# Machine-learning estimates for real and hypothetical materials (not first-principles results)

compound & theory & remark & work of interfacial separation [J m-2] \\
\hline
Dy(10-10) deposited on NiF2(110) & ML-r2SCAN+rVV10 & this method failed a lab check & 2.93 \\
Ac(111) deposited on Ta4AlC3(0001) & ML-r2SCAN+rVV10 & this method failed a lab check & 2.69 \\
In2Si2O7(110) deposited on Zr2Si(001) & ML-r2SCAN+rVV10 & this method failed a lab check & 3.32 \\
NbSe2(0001) deposited on KLaS2(0001) & ML-r2SCAN+rVV10 & this method failed a lab check & 0.37 \\
I41/amd Sn(110) on Pbcn CaNb2O6(100) & ML-r2SCAN+rVV10 & this method failed a lab check & 0.73 \\
KMgH3(100) deposited on BaCu2O2(112) & ML-r2SCAN+rVV10 & this method failed a lab check & 1.02 \\
Ti2AlC(0001) deposited on CaTiO3(010) & ML-r2SCAN+rVV10 & this method failed a lab check & 3.18 \\
tetragonal MoO2(101) deposited on WSi2(101), lattice match 2 & ML-r2SCAN+rVV10 & this method failed a lab check & 2.31 \\
Fm-3m K2O(110) on Fd-3m Si(110) & ML-r2SCAN+rVV10 & this method failed a lab check & 1.84 \\
YOF(0001) deposited on Te2O5(001), lattice match 3 & ML-r2SCAN+rVV10 & this method failed a lab check & 0.51 \\
PtS(101) deposited on YAlO3(100) & ML-r2SCAN+rVV10 & this method failed a lab check & 1.17 \\
ThP(100) deposited on MgB9N(10-11) & ML-r2SCAN+rVV10 & this method failed a lab check & 2.35 \\
Fe(110) deposited on Ta2O5(100) & ML-r2SCAN+rVV10 & this method failed a lab check & 1.75 \\
P63/mmc Ru(10-11) on I4/m Ga2Te5(101) & ML-r2SCAN+rVV10 & this method failed a lab check & 2.84 \\
Fe2B(101) deposited on GaP(110) & ML-r2SCAN+rVV10 & this method failed a lab check & 2.10 \\
Na3Sb(10-11) deposited on K3AuO(110) & ML-r2SCAN+rVV10 & this method failed a lab check & 0.79 \\